Task: estimate the ML-r2SCAN result for crystalline NbPt on amorphous ZrO2 with 4.5 O/nm² between them (remark: a learned potential made the glass; this method failed a lab check).
Answer: EWF 4.3 eV